Machine-learning estimates, not calculations

Compound; Space group; Case; Functional; Remark; Result
α-Al2O3; R-3c; vacancy–tantalum complex (V_O–Ta_Al); ML-estimated HSE; shallow levels aren't counted; ε(4+/2+) − Ev 2.38 eV
zinc-blende Si0.5Ge0.5; -; tin–lithium complex (Sn_Ge–Li_Ge), an ordered alloy; estimated HSE; -; E_bind (neutral pair from neutral constituents, > 0 is attractive) 0.31 eV
SnO; P4/nmm; Sb migration by the interstitial mechanism, tetragonal, charge +5; ML-estimated r²SCAN; -; migration barrier 1.52 eV
InGaZnO4; P2/m; yttrium–fluorine complex (Y_Ga–F_O), an ordered alloy; estimated HSE; -; E_bind (Fermi energy at mid-gap, > 0 is attractive) 0.25 eV
GaN; -; titanium–aluminum complex (Ti_Ga–Al_Ga); ML-HSE; shallow levels aren't counted; ε(1+/0) − Ev 2.85 eV
rutile TiO2; P42/mnm; hydrogen–zirconium complex (H_i–Zr_Ti); ML-HSE; -; E_bind (Zr_Ti^0 + H_i^0 -> (Zr_Ti–H_i)^0, > 0 is attractive) -0.07 eV
wurtzite BeO; -; magnesium–fluorine complex (Mg_Be–F_O); estimated HSE; -; E_bind (F_O^3- + Mg_Be^0 -> (F_O–Mg_Be)^3-, > 0 is attractive) 1.72 eV
hexagonal La2O3; P-3m1; C on O's site next to F on O's site; ML-HSE; shallow levels aren't counted; ε(3+/1+) − Ev 2.86 eV